Properties predicted by machine learning for known or invented materials:

ML-hybrid DFT (HSE06) run on Ge1 Na2 S4 Sr1 [#121], aluminum replacing germanium (remark: further charges may be stable) finished: transition level above valence band (0/-1) = 0.7 eV
ML-HSE06 + SOC run on interface of Mg₀.₅₆₂₅Zn₀.₄₃₇₅Se with AlSb₀.₄₃₇₅As₀.₅₆₂₅, strained to InP (110) (remark: this method failed a lab check) finished: electron barrier from the first layer into the second = 0.3 eV
ML-r2SCAN+rVV10 with HSE06 band edges run on Au1 Bi1 S2 [#62], antisite bismuth on the sulfur sublattice (remark: further charges may be stable) finished: transition level above valence band (0/-1) = 0.6 eV
ML-DFT (r2SCAN) run on non-crystalline Ge₃₁Se₄₉S₂₀ (at.%) (remark: a learned potential made the glass) finished: static dielectric constant = 7.2
ML-r2SCAN+rVV10 run on B11 Cl1 H11 N1 O5 Re1 [#7] finished: mean electron effective mass = 11 m_e
ML-r2SCAN with hybrid band edges run on a-N₀.₈Y₀.₂O₂.₂/4H-SiC (remark: a learned potential made the glass; this method failed a lab check) finished: electron barrier = 1.6 eV
ML-DFT (r2SCAN) run on Hf6 Ir6 Sc7 Sn1 [#71] finished: formation energy = -0.8 eV/atom
ML-DFT (r2SCAN) run on a-Al₂O₃ with an Y₃Ni metal gate (remark: a learned potential made the glass; this method failed a lab check) finished: effective work function = 3.4 eV